Properties predicted by machine learning for real and hypothetical materials (not first-principles results):

KO2Sn (P21/c) by ML-r²SCAN+rVV10 => heat of formation -1.75 eV atom⁻¹